Machine-learning estimates, not calculations

## α-SnO [P4/nmm, no. 129], carbon–sodium defect pair (CO–NaSn)
ML-hybrid DFT (HSE06) results
remark: shallow levels aren't counted
transition level above valence band (+3/-1): 0.59 eV

## wurtzite ZnO [P63mc], P on O's site next to interstitial Li
ML-predicted hybrid DFT (HSE06) results
binding energy (positive if they attract) (P_O(0) + Li_i(+1) → P_O–Li_i(+1)): 0.29 eV